# A fitted model's guesses (not calculations)

At the ML-DFT (r2SCAN) level, vimsite (CaB$_{2}$O$_{6}$H$_{4}$) shows an electronic part of the relative permittivity at the r²SCAN level of 2.61.